Learned estimates of DFT results for real and hypothetical materials (not simulated directly):

Crystal, Symmetry, Case, Functional, Surface energy [J/m²]
MoN18Ta35, P1, (100) surface, ML-r2SCAN, 3.05